Estimated by a model fitted to DFT

With estimated r2SCAN+rVV10, we obtain for the cubic lead fluoride (111)/L-Mg2NF (101) interface a work of separation of 0.97 J/m².
With estimated r2SCAN+rVV10, we obtain for the face-centered cubic actinium (111)/cubic V3Ge (111) interface a work of separation of 2.76 J/m².
With estimated r2SCAN+rVV10, we obtain for the aluminum (111)/MoSi-terminated A15-type trimolybdenum silicide (001) interface (remark: this method has passed no lab check, and failed one on pairs that react) a work of separation of 3.16 J/m².
Calculations on the trigonal Ti6O (0001)/chalcopyrite magnesium germanium arsenide (001) interface with estimated r2SCAN+rVV10 (remark: this method failed a lab check: work of separation) yield a work of separation of 2.84 J/m².
Calculations on Pnma HfSi(001) on Fd-3m Gd2Ti2O7(100) with estimated r2SCAN+rVV10 (remark: this method failed a lab check: work of separation) yield a work of separation of 1.31 J/m².
Calculations on the CaF2-type nickel disilicide (110)/cubic ZrRh3 (100) interface with estimated r2SCAN+rVV10 yield a work of separation of 4.46 J/m².
With estimated r2SCAN+rVV10, we obtain for Pm-3m SrMg(100) on Pnma LaAsTe(101) (remark: this method failed a lab check: work of separation) a work of separation of 1.27 J/m².
With estimated r2SCAN+rVV10, we obtain for the face-centered cubic nickel (111)/body-centered cubic vanadium (111) interface a work of separation of 4.94 J/m².
With estimated r2SCAN+rVV10, we obtain for the hexagonal zinc (0001)/hexagonal nickel antimonide (0001) interface a work of separation of 2.59 J/m².
With estimated r2SCAN+rVV10, we obtain for the wurtzite-stannite copper zinc silicon sulfide (110)/tin selenide (100) (Pnma) interface a work of separation of 0.31 J/m².
Calculations on the lead (001)/scheelite-type YLF (112) interface with estimated r2SCAN+rVV10 (remark: this method failed a lab check: a work of adhesion's change between two substrates) yield a work of separation of 0.25 J/m².
Calculations on the β-Mn-type Mo3Al2C (100)/orthorhombic barium bromide (100) interface with estimated r2SCAN+rVV10 (remark: this method failed a lab check: work of separation) yield a work of separation of 0.84 J/m².